ML estimates (not first-principles results).

## Ir2O in No. 58
ML-DFT-r2SCAN results
reflectance (550 nm): 58.4 %

## BiInMnO5 in No. 55
ML-r2SCAN+U results
distance to the next conduction band of its spin: 0.07 eV

## Ca2O6ThZr in No. 146
ML-DFT-r2SCAN results
estimated least direct gap with spin-orbit coupling: 5.03 eV

## SrYZn in No. 71
ML-DFT-r2SCAN results
universal anisotropy index: 0.39

## Bi15Hf2Mg6TiZr3 in No. 193
ML-DFT-r2SCAN results
hydrostatic bulk modulus: 61 GPa

## GePt2Si in No. 26
ML-DFT-r2SCAN results
formation energy with spin-orbit coupling: -0.56 eV/atom

## KLiO8Re2 in No. 164
ML-DFT-HSE06 results
estimated least direct gap: 5.85 eV

## Al2Hf2N in No. 2
ML-DFT-r2SCAN results
cohesive energy: 5.90 eV/atom

## Np4Ru7Sb6 in No. 229
ML-DFT-r2SCAN results
rms Fermi velocity: 2.66 ×10⁵ m/s

## B7CsGaH32K7 in No. 62
ML-DFT-r2SCAN results
Debye temperature: 309 K

## NiPd2Zr in No. 123
ML-DFT-r2SCAN results
interband ε2 (5 eV): 8.03

## AgBaOSe2Y in No. 63
ML-DFT-r2SCAN results
zero point energy: 28.4 meV/atom